Ag₃Se₂Cl₂ [C2/m] was studied in ML-r²SCAN+rVV10, where its formation energy per atom equals -0.4 eV per atom.
MgBe8Sb6 [R-3m] was studied in ML-r2SCAN, where its formation energy per atom equals 0.1 eV per atom.
BiGeSe₄ [P1̄] was studied in ML-r²SCAN+rVV10, where its formation energy per atom equals -0.3 eV per atom.
La₃IrI₂Cl₂ [P2/m] was studied in ML-r²SCAN+D4, where its formation energy per atom equals -1.8 eV per atom.
Within ML-r²SCAN+rVV10, SrRhSb₂ [P4/nmm] is found to have a formation energy per atom of -0.8 eV per atom.
SrPd5Ni3TlSi8 [Pm] was studied in ML-r2SCAN, where its formation energy per atom equals -0.5 eV per atom.
Co₂Zr₃S₆ [R3c] was studied in ML-r²SCAN+rVV10, where its formation energy per atom equals -1.4 eV per atom.
Co2Pt [I4/mmm] was studied in ML-r2SCAN, where its formation energy per atom equals -0.1 eV per atom.
Within ML-r2SCAN, SiZnRuCa [F4̄3m] is found to have a formation energy per atom of -0.3 eV per atom.
Y5Al2 [C2/c] was studied in ML-r2SCAN, where its formation energy per atom equals -0.2 eV per atom.
Zr2Be6GeO12 [Pna21] was studied in ML-r2SCAN, where its formation energy per atom equals -3.0 eV per atom.
Sr₃ReN₄ [Fmm2] was studied in ML-r2SCAN, where its formation energy per atom equals -0.9 eV per atom.